compound & theory & remark & Young's modulus [GPa] \\
\hline
amorphous C66Si34 at 1.680 g/cm³ & ML-r2SCAN+rVV10 & a learned potential made the glass & 96 \\